- monoclinic scandium disilicate [C2/m, no. 12], point defect Ga_Si, optimal growth conditions for forming the defect: ML-r²SCAN with HSE06 band edges (remark: further charges may be stable) defect formation energy at mid-gap 0.56 eV
- monoclinic ZnCdTe₂ [Cm, no. 8], point defect Cd_Te, optimal growth conditions for forming the defect: ML-r²SCAN+rVV10 with HSE06 band edges (remark: further charges may be stable) defect formation energy at mid-gap 2.27 eV
- c-boron nitride, point defect Cuᵢ, optimal growth conditions for forming the defect: ML-r²SCAN with HSE06 band edges (remark: further charges may be stable) defect formation energy at mid-gap 8.57 eV
- orthorhombic Ba₂Ta₂O₇ [Cmcm, no. 63], point defect Smᵢ: an ML model of the study of a defect (r²SCAN, against HSE06's band edges) (remark: further charges may be stable) defect formation energy at mid-gap under the most favorable growth conditions -2.45 eV
- orthorhombic copper antimony diselenide [Pnma, no. 62], point defect V_Cu, optimal growth conditions for forming the defect: ML-r²SCAN+rVV10 with HSE06 band edges (remark: further charges may be stable) defect formation energy at mid-gap -0.04 eV
- monoclinic MgInAlAs₂Te [Cc, no. 9], point defect V_As, optimal growth conditions for forming the defect: ML-r²SCAN with HSE06 band edges (remark: further charges may be stable) defect formation energy at mid-gap 2.30 eV
- CdZn7Se8 [F-43m], Cu on Zn's site, in the growth that favours it most: ML-r²SCAN with HSE06 band edges (remark: further charges may be stable) defect formation energy at mid-gap 0.21 eV
- orthorhombic barium tetratitanate [Pmmn, no. 59], point defect Hᵢ: an ML model of the study of a defect (r²SCAN, against HSE06's band edges) (remark: further charges may be stable) defect formation energy at mid-gap under the most favorable growth conditions -0.15 eV
- Al2O3 [Pna21], Be on Al's site, in the growth that favours it most: ML-r²SCAN with HSE06 band edges (remark: further charges may be stable) defect formation energy at mid-gap 0.07 eV
- trigonal HoH₂I [P-3m1, no. 164], point defect Te_I: an ML model of the study of a defect (r²SCAN+rVV10, against HSE06's band edges) (remark: further charges may be stable) defect formation energy at mid-gap under the most favorable growth conditions 1.87 eV
- BiNbO4 [P-1], interstitial H: an ML model of the study of a defect (r²SCAN, against HSE06's band edges) (remark: further charges may be stable) defect formation energy at mid-gap under the most favorable growth conditions 0.23 eV
- monoclinic BaTe₄O₉ [C2/c, no. 15], point defect K_Ba, optimal growth conditions for forming the defect: ML-r²SCAN with HSE06 band edges (remark: further charges may be stable) defect formation energy at mid-gap -0.21 eV
- trigonal BaZn₂GeS₄ [P3₁21, no. 152], point defect Zn_Ba, optimal growth conditions for forming the defect: ML-r²SCAN with HSE06 band edges (remark: further charges may be stable) defect formation energy at mid-gap 1.55 eV
- trigonal Ca₄Au₂O₉ [P-3c1, no. 165], point defect V_O, optimal growth conditions for forming the defect: ML-r²SCAN with HSE06 band edges (remark: further charges may be stable) defect formation energy at mid-gap 1.57 eV
- hexagonal aluminum nitride [P6₃mc, no. 186], point defect C_N, optimal growth conditions for forming the defect: ML-r²SCAN with HSE06 band edges (remark: further charges may be stable) defect formation energy at mid-gap 1.35 eV
- sillenite-type Bi₁₂GeO₂₀, point defect Znᵢ: an ML model of the study of a defect (r²SCAN, against HSE06's band edges) (remark: further charges may be stable) defect formation energy at mid-gap under the most favorable growth conditions 1.54 eV